According to ML-r2SCAN meta-GGA, rhombohedral Y$_{2}$PbTe$_{4}$ (R$\bar{3}$m) has a bulk modulus of 21.2 GPa.
According to ML-r2SCAN meta-GGA, tetragonal Ge$_{2}$OSe$_{3}$ (P$\bar{4}$n2) has a bulk modulus of 22.8 GPa.
At the ML-r2SCAN meta-GGA level, Na2In2Te3Se (C2) shows a bulk modulus of 21.6 GPa.
At the ML-r²SCAN+rVV10 level, K3BAs2 (C2/c) shows a bulk modulus of 19.7 GPa.
At the ML-r2SCAN meta-GGA level, hexagonal Zn$_{3}$La$_{4}$Si$_{5}$ (P$\bar{6}$m2) shows a bulk modulus of 82 GPa.
At the ML-r2SCAN meta-GGA level, monoclinic MnTi$_{15}$C$_{13}$ (C2) shows a bulk modulus of 209 GPa.
According to ML-r2SCAN meta-GGA, tetragonal MnCa$_{3}$Li$_{2}$O$_{5}$ (I4/mmm) has a bulk modulus of 114 GPa.
According to ML-r2SCAN meta-GGA, CaMgTe2 (R-3m) has a bulk modulus of 43.6 GPa.
At the ML-r2SCAN meta-GGA level, tetragonal Ga$_{2}$Mg$_{2}$Sr (I4/mmm) shows a bulk modulus of 44.7 GPa.
According to ML-r²SCAN+U, rhombohedral W$_{7}$B$_{8}$O$_{24}$ (R$\bar{3}$) has a bulk modulus of 125 GPa.
At the ML-r2SCAN meta-GGA level, triclinic PtIrRhV (P$\bar{1}$) shows a bulk modulus of 292 GPa.
At the ML-r2SCAN meta-GGA level, monoclinic SiIn$_{4}$Co$_{5}$ (C2) shows a bulk modulus of 115 GPa.